Approximate values from a learned model for known or invented materials (not simulated directly).

When rhombohedral BaCa3Cd4PBr13 [R3m] is calculated with ML-HSE06, the estimated band gap is 2.82 eV.
When P-3m1 TiSe2(0001) on P63/m Si3N4(0001) is calculated with ML-r2SCAN+rVV10 with HSE06 band edges (remark: this method failed a lab check), the electron barrier is 5.05 eV.
When AgSbZnSnTe4 [I-4] is calculated with ML-r2SCAN+rVV10, the shear modulus is 13.5 GPa.
We ran ML-r²SCAN on monoclinic BaZr2Rh [C2] and found that its plasma frequency is 2.35 eV.
When orthorhombic Y7Ag8Pt5Rh [Immm] is calculated with ML-r2SCAN, from the Fermi surface, the mean plasma frequency is 3.33 eV.
We ran ML-r2SCAN+U on rhombohedral Ca6Co3RuO12 [R32] and found that its estimated band gap is 0.55 eV.
We ran ML-r2SCAN+rVV10 on triclinic SrP6N12H4 [P-1] and found that its mean electron mass is 0.83 electron masses.
We ran ML-r2SCAN with hybrid band edges on a-Al0.5Be0.5O0.7Pr0.7 in contact with GaN (remark: a learned potential made the glass; this method failed a lab check; 4f levels left out) and found that its electron barrier is 1.02 eV.
When monoclinic Li4Ag7SbTe2P4Se14 [C2/c] is calculated with ML-r²SCAN, the energy of formation is -0.38 eV per atom.
When the (2-10) face of triclinic SrMg4Sc3Pt30 [P1] is calculated with ML-r²SCAN, the work function is 4.67 eV.
When monolayer SnSe on As(01-12) is calculated with ML-r2SCAN+rVV10, the unrelaxed work of separation is 0.44 J/m².
We ran ML-r2SCAN+rVV10 with HSE06 band edges on a Tm(0001) (P63/mmc) contact on CaTe(100) (Fm-3m) (remark: this method failed a lab check; 4f levels left out) and found that its electron barrier is 0.09 eV.